Estimates for ideal, clean interfaces

P42/mnm Ti2N(110) on P-3m1 MgCl2(0001) was studied in estimated r2SCAN+rVV10 (remark: this method failed a lab check: work of separation), where its work of separation equals 0.5 J/m2.
the ThNi₂(0001) (P6/mmm)/YSi₂(112̄0) (P6/mmm) interface was studied in estimated r2SCAN+rVV10, where its work of separation equals 3.8 J/m2.
the LaRh₂(110) (Fd3̄m)/ZnO(112̄0) (P6₃mc) interface was studied in estimated r2SCAN+rVV10 (remark: this method failed a lab check: work of separation), where its work of separation equals 2.3 J/m2.
the RuO₂(110) (P4₂/mnm)/MgPSe₃(0001) (R3̄) interface was studied in estimated r2SCAN+rVV10 (remark: this method failed a lab check: work of separation), where its work of separation equals 0.5 J/m2.
Pm-3m PrHg(111) on Fddd RuAl2(001) was studied in estimated r2SCAN+rVV10 (remark: this method failed a lab check: work of separation), where its work of separation equals 2.3 J/m2.
Within estimated r2SCAN+rVV10, the Cu₃Au(110) (Pm3̄m)/CoS₂(100) (Pa3̄) interface is found to have a work of separation of 1.7 J/m2.
the Tc(101̄1) (P6₃/mmc)/MgB₄(001) (Pnma) interface was studied in estimated r2SCAN+rVV10 (remark: this method failed a lab check: work of separation), where its work of separation equals 4.4 J/m2.
Within estimated r2SCAN+rVV10, the Zn(0001)/MoN-terminated MoN(112̄0) interface (remark: this method has passed no lab check, and failed one on pairs that react) is found to have a work of separation of 2.1 J/m2.